Values estimated by a neural network for known or invented materials

When Mn₂Zn₅Ni₅ (Cmmm) is calculated with ML-DFT-r2SCAN, the bulk modulus is 146 GPa.